Throughout this document, values are a machine-learned model's estimates of what the named functional would produce, not calculations or measurements. Some random noise has been added.

Result for interstitial sulfur at the Y5Ge3 (Mn5Si3 type)/Ge(111) interface (remark: an idealized interface), ML-r²SCAN level, interfacial segregation energy (energy at the preferred interface site, taking the semiconductor interior as zero): about -5.2 eV.
ML-HSE06 binding energy Eb for neutral defects (energy released on pairing) for Hf_i–O_Se in cubic zinc monoselenide: 2.5 eV.
We consider the complex formed when the nickel interstitial joins a single B2V defect in Ge, for which the ML-HSE06 trapping energy (energy released when the neutral cluster binds one more neutral interstitial) is 3.1 eV.
As for LiTaO3(10-10) (lithium niobate structure) coated with V(110), with an amount of carbon equivalent to 0.36 ML at the boundary (remark: not checked against measurements), the relaxed interfacial work of separation with ML-r²SCAN comes out at 1.4 J/m2.
In the ML-HSE06 description of a vacancy of As next to O on As's site in cubic BAs (F-43m), the pairing energy for neutral pair from neutral constituents (positive = bound) is about 1.1 eV.
Evaluating the binding energy Eb (neutral defects, energy cost of separating the pair) for the Ti-O pair (Ti_Ge–O_i) in diamond-cubic Ge (No. 227) with ML-HSE06 gives 1.7 eV.
